ML estimates for materials that may not exist (not first-principles results).

Within ML-r2SCAN, Sn2Ir6PdW2 (space group Cm) is found to have an ω_p of 3.06 eV.

orthorhombic PdBi3 (space group Imm2) was studied in ML-r2SCAN+rVV10, where its ω_p equals 4.71 eV.

Within ML-r2SCAN, from the Fermi surface, Hf3TiC2N2 (space group R-3m) is found to have an average plasma frequency of 5.99 eV.

Within ML-r2SCAN, Ca8AgCu2 (space group C2/m) is found to have an ω_p of 2.91 eV.

Within ML-r2SCAN, Mg2CuPd (space group P4/mmm) is found to have an ω_p of 7.70 eV.

tetragonal Cu9Al3Ge (space group P-42m) was studied in ML-r2SCAN, where its ω_p equals 5.39 eV.

Within ML-r2SCAN, LaSiGe (space group Cmcm) is found to have an ω_p of 4.52 eV.

monoclinic Sc6Zn19InPd21Rh14 (space group C2/m) was studied in ML-r2SCAN, where its ω_p equals 3.32 eV.

Within ML-r2SCAN, monoclinic CaMg11Pd (space group C2/m) is found to have an ω_p of 5.00 eV.

Within ML-r2SCAN, orthorhombic Ca3RhGa2 (space group Pnma) is found to have an ω_p of 2.21 eV.

monoclinic Ca2Mg2Ga (space group C2/c) was studied in ML-r2SCAN, where its ω_p equals 3.15 eV.

orthorhombic W2PdV3 (space group Fddd) was studied in ML-r2SCAN, where its ω_p equals 2.99 eV.